Surrogate-model predictions

At the estimated r2SCAN+rVV10 level, the ZrSi2 (001)/CuBSe2 (110) interface (remark: this method failed a lab check: work of separation) shows a W_sep of 0.98 J m⁻².

According to estimated r2SCAN+rVV10, Pm-3m NbRh3(111) on P21/c MoO2(10-1) has a W_sep of 2.64 J m⁻².

At the estimated r2SCAN+rVV10 level, the V2MoO8 (010)/BaWO4 (112) interface shows a W_sep of 0.88 J m⁻².

According to estimated r2SCAN+rVV10, the TiRe (110)/CuAl (11-2) interface has a W_sep of 4.18 J m⁻².

According to estimated r2SCAN+rVV10, the RuAl (100)/CdZnTe2 (001) [zincblende (100)] interface (remark: this method failed a lab check: work of separation) has a W_sep of 2.84 J m⁻².

At the estimated r2SCAN+rVV10 level, the La10Si8O3 (10-10)/OsAs2 (010) interface (remark: this method failed a lab check: work of separation) shows a W_sep of 1.99 J m⁻².

At the estimated r2SCAN+rVV10 level, Fm-3m Cu(100) on Pnma Ni2Si(101) shows a W_sep of 3.5 J m⁻².

According to estimated r2SCAN+rVV10, the Cu3Sn (100)/Mg (0001) interface has a W_sep of 1.65 J m⁻².

At the estimated r2SCAN+rVV10 level, Pm-3m PbTiO3(110) on P41212 SiO2(100) shows a W_sep of 2.75 J m⁻².

According to estimated r2SCAN+rVV10, I-4 Ni3P(110) on R3m GeTe(11-20) (remark: this method failed a lab check: work of separation) has a W_sep of 1.48 J m⁻².

At the estimated r2SCAN+rVV10 level, the interface between Pd (111) and Mo-ended MoB2 (0001) (remark: this method has passed no lab check, and failed one on pairs that react) shows a W_sep of 4.67 J m⁻².

According to estimated r2SCAN+rVV10, the Ti3AlC (111)/SrCaGe (100) interface (remark: this method failed a lab check: work of separation) has a W_sep of 1.66 J m⁻².